At the ML-HSE06 hybrid DFT level, MoO2F5 [Immm] shows an estimated minimum direct band gap of 1.60 eV.